# Properties predicted by machine learning for materials that may not exist (not calculations)

Sr6Zn10Cu3Pt5 [Cm] by ML-GGA-PBEsol -> estimated band gap 0.00 eV
amorphous P33H67 (at.%, density 2.007 g/cm³) by ML-r²SCAN+rVV10 (remark: a learned potential made the glass) -> energy of formation from the elements 0.05 eV atom⁻¹
monolayer α-In2Se3 (tetrahedral In down) on Pt3Sn(111) by ML-r²SCAN+rVV10 with HSE06 band edges (remark: this method failed a lab check) -> ΦBn 0.74 eV
tantalum aluminum germanium oxide glass (Al/(Ta+Al+Ge) = 0.28, Ge/(Ta+Al+Ge) = 0.09) by ML-r²SCAN+rVV10 (remark: a learned potential made the glass) -> mass density (ρ) 6.35 g cm⁻³
Ba3Ga4O9 [P-1], gallium-on-barium antisite (Ga_{Ba}), in the growth that favours it most by ML-r²SCAN with HSE06 band edges (remark: further charges may be stable) -> energy of defect formation with the Fermi level at the gap centre 1.30 eV
La8O8Te3Se [Fmm2] by ML-r²SCAN -> electronic part of the relative permittivity at the r²SCAN level 6.05
amorphous Se10Si8Te63S19 by ML-r²SCAN (remark: a learned potential made the glass) -> dielectric constant κ (static) 24.2
a-La0.7Ba0.3O1.35/1L-MoTe2 by ML-r²SCAN with hybrid band edges (remark: a learned potential made the glass; this method failed a lab check) -> electron barrier height 2.98 eV
stack of two ZnPSe3 monolayers by ML-r²SCAN+rVV10 (remark: this method failed a lab check) -> interfacial work of separation 0.260 J/m2
amorphous Ni67Al18Fe10P5 (at.%) by ML-r²SCAN (remark: a learned potential made the glass) -> energy of formation from the elements -0.23 eV atom⁻¹
Y18In6CuSi2 [P-62m] by ML-r²SCAN -> estimated band gap 0.00 eV
Ni (nickel), dilute limit of Pd doping by ML-r²SCAN -> solution energy referenced to the solute's elemental chemical potential 0.34 eV